ML-HSE06 hybrid DFT gives the N_{O} defect in scandium orthoniobate in P2/c, #13 (remark: further charges may be stable) a transition level above valence band (0/-1) of 2.07 eV. ML-HSE06 hybrid DFT gives the C_{O} defect in HfGe2O6 in P-31m, #162 (remark: further charges may be stable) a transition level above valence band (0/-1) of 3.37 eV. ML-DD-RSH-CAM gives As vacancy in Zn2Ge2AsN3 in C2 (remark: further charges may be stable) a transition level above valence band (0/-1) of 1.57 eV. ML-r²SCAN with HSE06 band edges predicts that the H_{i} defect in skutterudite iridium triarsenide (remark: further charges may be stable) has a transition level above valence band (0/-1) of 0.13 eV. ML-DD-RSH-CAM predicts that the Li_{Ba} defect in Ba3ScAs3 in P21/c, #14 (remark: further charges may be stable) has a transition level above valence band (0/-1) of 0.29 eV. ML-HSE06 hybrid DFT gives the V_{P} defect in MgGeAsP in I212121, #24 (remark: further charges may be stable) a transition level above valence band (0/-1) of 0.86 eV. ML-r²SCAN with HSE06 band edges predicts that interstitial H in Al27AsP26 in F-43m (remark: further charges may be stable) has a transition level above valence band (0/-1) of 1.55 eV. ML-r²SCAN with HSE06 band edges predicts that the Sb_{O} defect in cubic dysprosium(III) oxide (remark: further charges may be stable; 4f levels left out) has a transition level above valence band (0/-1) of 3.59 eV. ML-r²SCAN with HSE06 band edges gives the Si_{N} defect in calcium silicon nitride in P21/c, #14 (remark: further charges may be stable) a transition level above valence band (0/-1) of 2.04 eV. ML-DD-RSH-CAM predicts that the V_{Te} defect in Na2SnTeS2 in Cmc21, #36 (remark: further charges may be stable) has a transition level above valence band (0/-1) of 2.80 eV. ML-HSE06 hybrid DFT gives the Fe_{Ga} defect in ordered Ga0.5Al0.5P in R3m, #160 (remark: further charges may be stable) a transition level above valence band (0/-1) of 0.91 eV. ML-HSE06 hybrid DFT predicts that Tl vacancy in TlNdS2 in R-3m (remark: further charges may be stable; 4f levels left out) has a transition level above valence band (0/-1) of 0.00 eV. ML-DD-RSH-CAM gives the S_{Al} defect in Al5As3S3 in Pmm2, #25 (remark: further charges may be stable) a transition level above valence band (0/-1) of 1.35 eV. ML-r²SCAN+rVV10 with HSE06 band edges gives Li on Cd's site in Cu2CdSiTe4 in I-42m (remark: further charges may be stable) a transition level above valence band (0/-1) of 0.03 eV. ML-HSE06 hybrid DFT predicts that W on Nb's site in LuNbO4 in C2/c (remark: further charges may be stable) has a transition level above valence band (0/-1) of 4.63 eV. ML-HSE06 hybrid DFT gives N on O's site in LiPrO2 in P21/c (remark: further charges may be stable; 4f levels left out) a transition level above valence band (0/-1) of 1.97 eV.